Estimated by a model fitted to DFT

α-quartz GeO2 in P3121, Ti-on-Ge substitution and a single Be interstitial on neighbouring sites by ML-HSE06 (remark: shallow levels aren't counted) → E_C − ε(+2/0) 1.06 eV